A (110) slab of tetragonal La8RhIr5 (space group I-4, tetragonal) was studied in ML-r2SCAN, where its specific surface energy equals 0.92 J m-2.

a-Sb25Te63Se12 was studied in ML-r2SCAN+rVV10 (remark: a learned potential made the glass), where its Young's modulus equals 20.6 GPa.

monolayer h-BN on Ti(11-20) was studied in ML-r2SCAN+rVV10, where its work of adhesion W_adh for rigid separation equals 1.41 J m-2.

Within ML-r2SCAN, tetragonal Sr3O(CO4) (space group I4/mcm, tetragonal) (remark: without LO-TO splitting) is found to have a highest-frequency Γ mode without LO–TO splitting of 1479 1/cm.

Ge_{i} in rhombohedral zinc metagermanate (space group R-3, rhombohedral) (growth conditions giving the lowest defect formation energy) was studied in ML-r2SCAN with HSE06 band edges (remark: further charges may be stable), where its formation energy with the Fermi level at midgap equals 0.94 eV.

orthorhombic RaC2O5 (space group Pna21, orthorhombic) was studied in ML-HSE06, where its ε(0) equals 6.6.

monoclinic yttrium tantalate (space group P2/c, monoclinic) was studied in ML-r2SCAN, where its ε_∞ (r2SCAN) equals 4.31.

Within ML-HSE06 + SOC, GaSb/InAs0.625P0.375 on InAs(001) (remark: this method failed a lab check) is found to have a barrier height for holes going from the first layer to the second layer of 0.68 eV.

Within ML-HSE06, monoclinic K2NaTi3Bi3O12 (space group P2/c, monoclinic) is found to have an ion-clamped dielectric constant of 4.00.

Within ML-PBEsol+U, orthorhombic MgZn2O3 (space group Immm, orthorhombic) is found to have an ion-clamped dielectric constant of 4.44.

Within ML-r2SCAN with HSE06 band edges, Va_{Ag} in monoclinic Ag7SbO6 (space group Pc, monoclinic) (remark: further charges may be stable) is found to have a transition level ε(0/1-) measured from the VBM of 0.34 eV.

Within ML-HSE06, a (111) slab of orthorhombic Ti2(CN2)N2 (space group Aea2, orthorhombic) (from the bulk band edges) is found to have a VBM depth below vacuum of 6.36 eV.